Crystal & Space group & Case & Theory & Result \\
\hline
hexagonal Co3NiPd2 & P63/mmc, #194 & (10-12) facet & ML-r²SCAN & work function 4.58 eV \\
MgSc6Si2Se14 & P3 & temperature: 300 & ML-r²SCAN & isotropic average of the lattice thermal conductivity tensor at 300 K without isotopic disorder (phonon Boltzmann equation, r2SCAN meta-GGA) 1.48 W m-1 K-1 \\
RuAl(110) on BAs(110) (zinc blende structure) & - & - & ML-r2SCAN+rVV10 with HSE06 band edges & n-SBH 1.45 eV \\
monoclinic CoRh2Ir8 & C2/m, #12 & (001) facet & ML-r²SCAN & work function 5.03 eV \\